These calculated values have been blurred a little, so none is exact.

The approximate r2SCAN result for the binding energy (positive if they attract) (Be_In(-1) + P_In(0) → Be_In–P_In(-1)) of Be on In's site next to P on In's site in zinc-blende InP (F-43m) is about 0.05 eV.
Our approximate r²SCAN+rVV10 with HSE06 band edges estimate of the electron barrier for Pm-3m Sc3InN(100) on Ibam Ba2ZnBi2(010) (remark: this method failed a lab check: a barrier's change between two metals on one substrate) is 0.18 eV.
For Sc3Tl on amorphous HfSiO4 (remark: a learned potential made the glass), the unrelaxed work of separation expected from approximate r2SCAN is about 2.85 J/m².
With the approximate r2SCAN functional, the segregation energy (from the interior of Si0.5Ge0.5) for Sb in place of Ge or Si at the interface of Si0.5Ge0.5 on Si(001) (0.84×10¹⁴ per cm²) (remark: the alloy is an ordered stand-in) works out to about 0.0 eV.
The predicted transition level above valence band (+1/0) for lithium substituting for gallium neighboring tin substituting for gallium in β-gallium oxide, using approximate HSE06, is 1.27 eV.
Modelling As for Si in plane 1 (site 1, with 1 Ti, 1 Ge and 2 Si as neighbours) at a contact of amorphous Ti0.50(Si,Ge)0.50 on Si0.5Ge0.5, sample 3 with approximate HSE06+SOC, one finds that the shift of the electron barrier is about 0.03 eV.
Turning to migration of the Pd(Ti)–V(Ti) pair in hcp titanium, the approximate r2SCAN solute-vacancy binding energy (positive if they attract) amounts to about 0.12 eV.
Entry for calcium substituting for zirconium neighboring calcium substituting for zirconium in monoclinic zirconia (P21/c) (remark: the host may rearrange around Ca_Zr–Ca_Zr(+1); a lower state of Ca_Zr–Ca_Zr(+1) may be missing; the host may rearrange around Ca_Zr–Ca_Zr(0)): approximate HSE06 transition level below conduction band (+1/0) = about 4.8 eV.
For 4H-SiC(000-1) with a LaPt2 overlayer (remark: this method failed its lab check), the hole barrier expected from approximate r²SCAN with HSE06 band edges is about 2.0 eV.
Approximate r²SCAN+rVV10 with HSE06 band edges predicts the electron barrier from the lower sheet into the upper for In2Se3-tet on Mo0.5W0.5Te2 to be about -0.2 eV.
Next is Al for Si in plane 4 (site 1, with 4 Si as neighbours) at a contact of amorphous Mo0.33Si0.67 on Si, sample 1, where approximate HSE06+SOC puts the shift of the electron barrier at about 0.72 eV.
